Machine-learning estimates, not calculations

Y_La-Cr_i in A-type La2O3 was studied in ML-estimated hybrid DFT (HSE06), where its complex binding energy for Y_La^{-} + Cr_i^{-} -> (Y_La-Cr_i)^{2-} (positive means attraction) equals 0.34 eV.

Al_Si-Zn_Si in alpha-quartz O2Si was studied in ML-hybrid DFT (HSE06), where its complex binding energy for Fermi energy at mid-gap (positive means attraction) equals -1.45 eV.

Within ML-predicted hybrid DFT (HSE06), C_Al-K_Al in corundum (Al2O3) is found to have a complex binding energy for C_Al^{+} + K_Al^{0} -> (C_Al-K_Al)^{+} (positive means attraction) of 1.93 eV.

As on In's site next to Ga on P's site in zinc-blende InP (space group F-43m) was studied in estimated hybrid DFT (HSE06), where its complex binding energy for Fermi energy at mid-gap (positive means attraction) equals 1.69 eV.

Within ML-predicted hybrid DFT (HSE06), Ge on Si's site next to Se on N's site in beta-Si3N4 (space group P63/m) is found to have a complex binding energy for Fermi energy at mid-gap (positive means attraction) of 0.04 eV.

Within surrogate hybrid DFT (HSE06), Nb_Zr-Fe_i in monoclinic O2Zr (space group No. 14) is found to have a complex binding energy for Nb_Zr^{-} + Fe_i^{0} -> (Nb_Zr-Fe_i)^{-} (positive means attraction) of 0.32 eV.

S on O's site next to interstitial F in α-quartz GeO2 (space group P3121) was studied in ML-hybrid DFT (HSE06), where its complex binding energy for neutral pair from neutral constituents (positive means attraction) equals 1.61 eV.

Te_O-F_i in bixbyite In2O3 was studied in estimated hybrid DFT (HSE06), where its complex binding energy for Fermi energy at mid-gap (positive means attraction) equals 1.46 eV.

Within ML-hybrid DFT (HSE06), In_Ga-Lu_Ga in GaN is found to have a complex binding energy for Fermi energy at mid-gap (positive means attraction) of -0.04 eV.

Within ML-hybrid DFT (HSE06), Al_Si-Bi_C in 4H-CSi (space group No. 186) is found to have a complex binding energy for Al_Si^{-} + Bi_C^{+} -> (Al_Si-Bi_C)^{0} (positive means attraction) of 0.77 eV.

Within ML-predicted hybrid DFT (HSE06), Co on Ge's site next to Se on Ge's site in diamond-cubic Ge (space group Fd-3m) is found to have a complex binding energy for Co_Ge^{-} + Se_Ge^{2+} -> (Co_Ge-Se_Ge)^{+} (positive means attraction) of 1.14 eV.

As_Al-Ti_Al in AlN was studied in estimated hybrid DFT (HSE06), where its complex binding energy for As_Al^{+} + Ti_Al^{+} -> (As_Al-Ti_Al)^{2+} (positive means attraction) equals -0.22 eV.

Within surrogate hybrid DFT (HSE06), Zr_Cu-V_Cu in cuprite (Cu2O) is found to have a complex binding energy for Fermi energy at mid-gap (positive means attraction) of 0.97 eV.

Within ML-hybrid DFT (HSE06), As_O-Ba_Hf in monoclinic HfO2 is found to have a complex binding energy for As_O^{-} + Ba_Hf^{2-} -> (As_O-Ba_Hf)^{3-} (positive means attraction) of -0.14 eV.

I_O-Cr_i in beta-Ga2O3 was studied in ML-hybrid DFT (HSE06), where its complex binding energy for I_O^{+} + Cr_i^{+} -> (I_O-Cr_i)^{2+} (positive means attraction) equals -0.35 eV.

Na_Mg-Ni_i in MgO was studied in ML-hybrid DFT (HSE06), where its complex binding energy for neutral pair from neutral constituents (positive means attraction) equals 4.53 eV.